Estimates, from a fitted model

compound | ML-estimated formation energy [eV/atom]
RbZn2F5 -2.77
Mo2Pd [#194] -0.03
TlPS4 -0.33
Fe8GeS6 -0.45
Co8.5Mo4.5 -0.04
BaPbC10 0.04
SnHg -0.03
SeBr2 -0.21
Mg2C -0.06
InO -1.59
Ag3Ge 0.03
TiAu3 [#194] -0.34
YbMn2Al36Mo3 -0.18
Cs2LiLaCl6 -2.51
Os2Ti -0.28
TmNb6Re14Rh -0.17
P2S5 -0.24
NiCu2SnS4 -0.45
TmOF -4.23
LuOF -4.18
NdFe0.2Co0.8O2.992 -2.61
Sr3ZrBi6O14 -2.07
Rb7CeMn9TeS13 -1.32
Ge2Ni3 -0.32
InCl3 -1.40
Mo1.27Pt0.73 -0.24
I2O7 -0.14
NaLaCl4 -2.56
Mo2.01V0.05S3 -0.83
TlI3 [#148] -0.34
Cs3Sb3SI10 -0.84
Ta21Re25 -0.37